Surrogate-model predictions

## LaSeF(10-10) on BiOI(001)
estimated r2SCAN+rVV10 results
ideal work of separation (W_sep): 0.16 J m⁻²